# A fitted model's guesses for possibly hypothetical materials (not first-principles results)

When bilayer NbTaS3 is calculated with ML-r²SCAN+rVV10 (remark: this method failed a lab check), the work of separation is 0.371 J/m².
We ran ML-r²SCAN+rVV10 on Ge2(BF4)F3 [Pnma] and found that its formation energy is -2.58 eV per atom.
We ran ML-r2SCAN meta-GGA on a CaAg2O6(0001) slab [P-31m] (from the bulk band edges) and found that its ionization potential is 7.18 eV.
When CoAl(110) on TiO2(110) (brookite structure) is calculated with ML-r²SCAN+rVV10 with HSE06 band edges, the electron barrier is 0.35 eV.
When a-Si33Sb34Se33 (at.%) is calculated with ML-r2SCAN meta-GGA (remark: a learned potential made the glass), the static dielectric constant is 15.3.
When Ba migration by the vacancy mechanism in Ba2Hf7O16 [R-3] (charge: 2, path: the easiest) is calculated with ML-HSE06 on a learned potential's paths, the migration barrier is 1.17 eV.
We ran ML-r2SCAN meta-GGA on amorphous N48Mg46Si6 oxide (remark: a learned potential made the glass) and found that its formation energy is -2.28 eV/atom.
We ran ML-r²SCAN+rVV10 on an InTeSe2(010) slab [Cmcm] and found that its work function is 4.99 eV.
When Ag2Au3S3 [C2] is calculated with ML-HSE06 hybrid DFT, the estimated band gap is 0.19 eV.
We ran an ML model of the study of a defect (r²SCAN, against HSE06's band edges) on lithium at the strontium position in SrNb2O4 [Pbcm] (remark: further charges may be stable) and found that its defect's formation energy in mid-gap, under the growth that favours it is -0.27 eV.
We ran ML-r²SCAN+U on Mn2PuN6 [Pnnm] and found that its formation energy is -0.44 eV per atom.
When interstitial O in AlPO4 [I-4] is calculated with ML-HSE06 hybrid DFT (remark: further charges may be stable), the transition level above valence band (+1/0) is 1.16 eV.